bcc W(100) deposited on Li2AgSb(100) / ML-r2SCAN+rVV10 with HSE06 band edges (remark: this method failed a lab check) / electron barrier height: 0.81 eV
Na2VPO6 (R-3m) / ML-G0W0 with spin-orbit coupling / estimated band-gap energy: 4.06 eV
NiSi2 on CdSe(0001) / ML-DFT-r2SCAN / interface energy per unit area: 0.90 J/m2
a-Zr16.3Hf10.7Al7.6O65.4 / ML-DFT-r2SCAN (remark: a learned potential made the glass) / DC dielectric constant: 19.2
2L-NbO2Cl / ML-r2SCAN+rVV10 (remark: this method failed a lab check) / interlayer separation energy: 0.257 J/m2
AlGeSe3 (R-3), Ge vacancy, in the growth that favours it most / ML-r2SCAN+rVV10 with HSE06 band edges (remark: further charges may be stable) / defect formation enthalpy with the Fermi energy at midgap: 1.70 eV
amorphous HfO2 on GaN / ML-r2SCAN with hybrid band edges (remark: a learned potential made the glass; this method failed a lab check) / conduction band offset (insulator relative to the semiconductor): 1.88 eV
PbTiCl6 (C2/c) / ML-r2SCAN+rVV10 / ΔEf: -1.71 eV atom⁻¹